Estimated by a model fitted to DFT

ML-r²SCAN predicts that Nb migration by the vacancy mechanism in SiC in P63mc (4H, on Si's site, paired with a vacancy of Si, charge +1) has a migration barrier of 5.93 eV.